Estimates from a network trained on simulations for known or invented materials:

Calculations on the (101) facet of Ni2SnO5 (nickel tin oxide) in C2/c with ML-r2SCAN+U yield a VBM depth below vacuum of 6.60 eV. Calculations on Pa and Sc on each other's sites in Sc3Pa3As4Pt8 in P3m1 (charge: 0) with ML-DFT-r2SCAN yield an antisite pair formation energy (nearby sites) of -0.10 eV.